{"formula": "H34C23N3ClO10", "sg": "Cmm2", "xc": "ML-r2SCAN+rVV10", "effective mass of holes [m_0]": 12.1}
{"formula": "C₆H₃Li₂N₃O₇", "sg": "No. 2", "xc": "ML-r2SCAN+rVV10", "effective mass of holes [m_0]": 12.1}
{"formula": "Cs₄Be₃O₅", "sg": "No. 15", "xc": "ML-r2SCAN", "effective mass of holes [m_0]": 12.3}
{"formula": "ZnF₂", "sg": "No. 136", "xc": "ML-r2SCAN+rVV10", "effective mass of holes [m_0]": 2.34}
{"formula": "KSbCl6", "sg": "C2/c", "xc": "ML-r2SCAN+rVV10", "effective mass of holes [m_0]": 6.3}
{"formula": "Na4BaCl6", "sg": "Cmcm", "xc": "ML-r2SCAN+rVV10", "effective mass of holes [m_0]": 3.15}
{"formula": "C12H11AlO2Se2", "sg": "P-1", "xc": "ML-r2SCAN+rVV10", "effective mass of holes [m_0]": 5.5}
{"formula": "Li₅BeAg₃F₁₀", "sg": "No. 148", "xc": "ML-r2SCAN", "effective mass of holes [m_0]": 13.7}
{"formula": "NiScIO₆", "sg": "No. 163", "xc": "ML-r2SCAN", "effective mass of holes [m_0]": 6.2}
{"formula": "Ag₂SnBaS₄", "sg": "No. 82", "xc": "ML-r2SCAN, averaged at 300 K, over all directions", "mean hole effective mass m_h* [m_0]": 0.68}
{"formula": "KYMo₂O₈", "sg": "No. 60", "xc": "ML-r2SCAN", "effective mass of holes [m_0]": 4.1}
{"formula": "AlRhF₆", "sg": "No. 17", "xc": "ML-r2SCAN+U", "effective mass of holes [m_0]": 12.1}